Estimated by a model fitted to DFT

When C-site La with an adjacent C vacancy in the -2 charge state in diamond is calculated with ML-predicted HSE06, the migration barrier is 9.23 eV. When a complex of the Si-on-O substitution and Ti at a site normally held by Y at nearest-neighbour separation in bixbyite Y2O3 is calculated with estimated HSE06, the energy released by the reaction Si_O(0) + Ti_Y(+1) → Si_O–Ti_Y(+1) is 1.67 eV. We ran ML-predicted HSE06 on the nearest-neighbour pair of B occupying one Zr site and the V_O defect in monoclinic ZrO2 (remark: shallow levels aren't counted) and found that its transition level below conduction band (0/-1) is 0.89 eV. When carbon at an oxygen site next to interstitial oxygen in α-Al2O3 is calculated with ML-HSE06, the charge-conserving binding energy for C_O(+1) + O_i(0) → C_O–O_i(+1) is 3.76 eV. We ran ML-predicted hybrid DFT (HSE06) on Bi on Ge's site next to interstitial vanadium (V, which isn't a vacancy) in diamond-cubic Ge (Fd-3m) and found that its binding energy (positive if they attract) (between neutral defects) is 0.39 eV. When interstitially diffusing Si with charge 0 in SrTiO3 (I4/mcm) (tetragonal) is calculated with surrogate r2SCAN, the migration barrier is 1.28 eV. We ran ML-predicted HSE06 on an extra Cu atom between lattice sites with one C atom in place of a host O atom as its nearest neighbour in beta-Ga2O3 and found that its neutral-state association energy is 1.61 eV. When the B_Hf-N_i complex in monoclinic HfO2 is calculated with estimated HSE06 (remark: shallow levels aren't counted), the transition level below conduction band (+4/+2) is 5.09 eV.